## ordered Cd0.8Zn0.2S in R3m, No. 160, substitutional lithium on the zinc site (Li_Zn), in the growth that favours it most
ML-r2SCAN with HSE06 band edges results
remark: further charges may be stable
ΔH_f (E_F = E_VBM + E_g/2): 0.10 eV

## ScVO4 in Cmcm, F on O's site, in the growth that favours it most
ML-r2SCAN with HSE06 band edges results
remark: further charges may be stable
ΔH_f (E_F = E_VBM + E_g/2): -0.01 eV

## CaCu3O4 in Pmn21, No. 31, substitutional indium on the copper site (In_Cu), in the growth that favours it most
ML-r2SCAN with HSE06 band edges results
remark: further charges may be stable
ΔH_f (E_F = E_VBM + E_g/2): 1.55 eV

## Ag3AsS4 in Pmn21, No. 31, substitutional palladium on the arsenic site (Pd_As), in the growth that favours it most
ML-r2SCAN with HSE06 band edges results
remark: further charges may be stable
ΔH_f (E_F = E_VBM + E_g/2): 1.97 eV

## HgZn3O4 in Pmn21, N on O's site
an ML model of the study of a defect (r2SCAN, against HSE06's band edges) results
remark: further charges may be stable
defect formation energy for a midgap Fermi level, minimized over the allowed atomic chemical potentials: 4.42 eV

## HgBe7Te8 in P1, No. 1, hydrogen interstitial (H_i)
an ML model of the study of a defect (r2SCAN, against HSE06's band edges) results
remark: further charges may be stable
defect formation energy for a midgap Fermi level, minimized over the allowed atomic chemical potentials: 1.58 eV

## CsTeSe3 in P21/c, No. 14, substitutional nitrogen on the selenium site (N_Se), in the growth that favours it most
ML-r2SCAN+rVV10 with HSE06 band edges results
remark: further charges may be stable
ΔH_f (E_F = E_VBM + E_g/2): 3.08 eV

## YBiMgSiO6 in Pc, No. 7, aluminum interstitial (Al_i)
an ML model of the study of a defect (r2SCAN, against HSE06's band edges, with one trapped carrier's self-interaction removed) results
remark: further charges may be stable
defect formation energy for a midgap Fermi level, minimized over the allowed atomic chemical potentials: 5.06 eV

## ScOF in R-3m, No. 166, scandium interstitial (Sc_i), in the growth that favours it most
ML-r2SCAN with HSE06 band edges results
remark: further charges may be stable
ΔH_f (E_F = E_VBM + E_g/2): -0.43 eV

## monoclinic BiGa$_2$AlO$_6$ in C2/c, monoclinic, Al-on-Bi antisite defect, at the chemical potential limit most favorable to the defect
ML-r2SCAN with HSE06 band edges results
remark: further charges may be stable
ΔH_f (E_F = E_VBM + E_g/2): 1.78 eV

## SrSO4 in P2/c, No. 13, strontium interstitial (Sr_i), in the growth that favours it most
ML-r2SCAN with HSE06 band edges results
remark: further charges may be stable
ΔH_f (E_F = E_VBM + E_g/2): 5.00 eV

## As2TeSeS in P21/m, No. 11, selenium-site vacancy (V_Se), in the growth that favours it most
ML-r2SCAN+rVV10 with HSE06 band edges results
remark: further charges may be stable
ΔH_f (E_F = E_VBM + E_g/2): 0.97 eV